Surrogate-model predictions

I$\bar{4}$2d silver gallium selenide (101) covered by P4$_2$/mnm chromium dioxide (110) by surrogate r2SCAN+rVV10 (remark: this method failed a lab check: work of separation) -> work of separation per unit area 1.07 J m⁻²
P4/nmm lanthanum fluorosulfide (001) covered by Pm$\bar{3}$m ScPt$_3$(100) by surrogate r2SCAN+rVV10 (remark: this method failed a lab check: work of separation) -> work of separation per unit area 1.89 J m⁻²